# Machine-learning estimates for known or invented materials (not simulated directly)

Compound, Space group, Theory, ρ(300 K) [uOhm cm]
SrRhGa2P4, "P4/mmm, no. 123", ML-r2SCAN, 45.2
Ca5In3, "P4/mmm, no. 123", ML-r2SCAN, 29.8
Sc3B2Rh2CI, Pmm2, ML-r2SCAN, 40.9
Fe2PtSi, F-43m, ML-PBEsol + spin-orbit coupling, 19.1
NbRu3, "Pm-3m, no. 221", ML-PBEsol + spin-orbit coupling, 12.5
La8Cr5Ge5S7, "P-3, no. 147", ML-r2SCAN, 179
Ti4ZnSi7, "I-4m2, no. 119", ML-r2SCAN, 28.7
ZrMnP, "P-62m, no. 189", ML-PBEsol + spin-orbit coupling, 110
CaTa2AlB6, "Cmmm, no. 65", ML-r2SCAN, 16.7
KEuSiS4, "P-1, no. 2", ML-PBEsol + spin-orbit coupling, 98
NdFeC2, Cc, ML-r2SCAN, 111
ScAlAu2, "Fm-3m, no. 225", ML-r2SCAN, 32.4
DyIr2Si2, "I4/mmm, no. 139", ML-r2SCAN, 17.8
Al2NiB2, "Immm, no. 71", ML-r2SCAN, 10.5
Co5Ni4, "I4/mmm, no. 139", ML-PBEsol, 2.10
Mn3Co4Ge2, "P-3m1, no. 164", ML-PBEsol, 29.2